Machine-learning estimates, not calculations

Crystal & System & Theory & Result \\
\hline
3C-SiC & nearest-neighbor pair of a V_C vacancy and substitutional Cl on the C sublattice & ML-estimated HSE06 & pair binding energy at total charge 0 1.94 eV \\
monoclinic HfO2 & Be on Hf's site next to interstitial H & ML-estimated HSE06 & binding energy for E_F pinned at mid-gap 1.56 eV \\
wurtzite AlN & Sc_Al substitutional defect adjacent to the Li_i defect & ML-HSE06 & binding energy evaluated at mid-gap 0.18 eV \\
zinc-blende BAs & vacancy of B next to interstitial Co & ML-predicted HSE06 & binding energy of the complex formed via v_B(0) + Co_i(+1) → v_B–Co_i(+1) 1.08 eV \\